Neural-network predictions (not first-principles results):

Mn2Co5Ga4 (C2/m, monoclinic) by ML-r2SCAN meta-GGA => bare plasma frequency ω_pl 2.93 eV
Ba4CuTe8O20F2 (I4/mmm, tetragonal), temp. 300 K by ML-r2SCAN meta-GGA => isotopically pure lattice thermal conductivity 0.97 W/m·K
Se-As-Ge glass (24 at.% As and 17 at.% Ge, balance Se) by ML-r2SCAN+rVV10 (remark: a learned potential made the glass) => formation energy -0.11 eV atom⁻¹
monolayer gallium selenide/tungsten (111) interface by ML-r2SCAN+rVV10 with HSE06 band edges (remark: this method failed a lab check) => Schottky barrier to the conduction band 1.56 eV
monolayer GaTe on TaN(100) by ML-r2SCAN+rVV10 with HSE06 band edges (remark: this method failed a lab check) => Schottky barrier to the conduction band 0.47 eV
Li4Cd3(AsO4)3Cl (P-43n, cubic) by ML-r2SCAN meta-GGA (remark: without LO-TO splitting) => highest phonon wavenumber at q = 0 (without LO–TO splitting) 870 cm⁻¹
TbBi2O4Br (P4/mmm, tetragonal), Se_Br defect, at the allowed chemical potentials that minimize its formation energy by ML-r2SCAN with HSE06 band edges (remark: further charges may be stable) => formation energy ΔE_f with the Fermi level at the center of the bandgap 0.45 eV
cubic carbon (110)/disilicon dinitride oxide (010) by ML-r2SCAN+rVV10 with HSE06 band edges => valence band discontinuity ΔE_v (positive if higher in C) 1.33 eV
La2Cu3Tc2S6O5 (P-3m1, trigonal), (01-13) surface plane by ML-DFT (PBEsol) => surface energy γ 0.49 J/m²
2L-PbP2Te4 by ML-r2SCAN+rVV10 (remark: this method failed a lab check) => work of separation W_sep 0.329 J/m²
Ge-S-Sb glass (46 at.% S and 6 at.% Sb, balance Ge) by ML-r2SCAN+D3 (remark: a learned potential made the glass) => formation energy -0.13 eV atom⁻¹
ScTiCo3Cu3 (Fm-3m, cubic) by ML-DFT (PBEsol) => electron-phonon resistivity at 300 K 19.6 μΩ cm
palladium (001) in contact with lead(II) oxide (001) by ML-r2SCAN+rVV10 with HSE06 band edges => Schottky barrier to the conduction band 0.94 eV
Y4SnAs2Se (P2/m, monoclinic), As/Sn site exchange, charge: 0 by ML-r2SCAN+rVV10 => energy required to interchange two atoms on nearby lattice sites 0.04 eV
iridium (001) in contact with ditungsten carbide (101) by ML-r2SCAN+rVV10 (remark: this method failed a lab check) => W_sep 5.20 J/m²
B6PoO12 (R-3, rhombohedral) by ML-G0W0 with spin-orbit coupling => estimated bandgap energy 4.49 eV
monolayer MoSi2N4 on NbC(100) by ML-r2SCAN+rVV10 with HSE06 band edges (remark: this method failed a lab check) => Schottky barrier to the conduction band 0.05 eV
GaAs0.375Sb0.625/AlAs0.125P0.25Sb0.625 heterojunction, strained to InP (001) by ML-HSE06 with spin–orbit coupling (remark: this method failed a lab check) => valence band discontinuity ΔE_v (positive if higher in GaAs0.375Sb0.625) 0.52 eV
YIr contact to gallium arsenide (110) by ML-r2SCAN meta-GGA => interface energy per unit area -0.21 J/m²
Sc2Mo3O12 (Cc) by ML-r2SCAN meta-GGA => high-frequency dielectric constant ε_∞ (r2SCAN) 3.51
ordered Hf2Zr0.25Ti0.75N2 (R3m, rhombohedral), (11-20) surface plane by ML-r2SCAN meta-GGA => work function φ 3.43 eV
ZrTi3N3 (Cm, monoclinic) by ML-DFT (PBEsol) => rigidity modulus 133 GPa
SSb2O6 (C2/c, monoclinic), P_O defect by ML-DD-RSH-CAM (remark: further charges may be stable) => (0/-) CTL above the VBM 2.53 eV
glassy Mo-B-P (21 at.% B and 10 at.% P, balance Mo) by ML-r2SCAN meta-GGA (remark: a learned potential made the glass; the modulus is about 15% above a fully relaxed glass's) => modulus of elasticity in tension 221 GPa
GdBO3 (Cmcm) by ML-r2SCAN meta-GGA => static relative permittivity 12.9
Rb6CuSi2O8 (C2, monoclinic), (112) surface plane by ML-r2SCAN meta-GGA => surface energy γ 0.38 J/m²
MgGeO3 (C2/c, monoclinic), (010) surface plane, from the bulk band edges by ML-HSE06 hybrid DFT => E_vac − E_VBM 7.95 eV
Mg0.375Cd0.0625Zn0.5625O/Mg0.1875Cd0.125Zn0.6875O on GaN(10−10) by ML-HSE06 with spin–orbit coupling (remark: this method failed a lab check) => conduction band discontinuity ΔE_c (positive if higher in Mg0.1875Cd0.125Zn0.6875O) -0.38 eV
ordered YSn0.5Si0.5 (P21/m, monoclinic) by ML-r2SCAN meta-GGA => bulk modulus 80 GPa
copper monotelluride (001)/AlInP2 (100) [zincblende (110)] by ML-r2SCAN+rVV10 with HSE06 band edges (remark: this method failed a lab check) => Schottky barrier to the conduction band 1.31 eV
NdHfTl5Te6 (R-3m) by ML-r2SCAN meta-GGA => static relative permittivity 37.0
AgNa2SbSe4 (I-42m, tetragonal), (001) surface plane, from the bulk band edges by ML-r2SCAN meta-GGA => E_vac − E_VBM 5.42 eV